* orthorhombic ordered Mg0.4Zn0.6Se0.2S0.8 (Pna2_1, orthorhombic): ML-HSE06 estimated energy band gap 3.6 eV
* triclinic ordered CsK0.25Rb0.75Ba0.25Ca0.75Br4 (P-1, triclinic): ML-HSE06 estimated energy band gap 5.6 eV